Estimated by a model fitted to DFT

Calculations on a complex of substitutional F on the O sublattice and interstitial Cu in α-Al2O3 with ML-predicted HSE06 yield a reaction energy gain for F_O(+1) + Cu_i(+1) → F_O–Cu_i(+2) of -0.23 eV.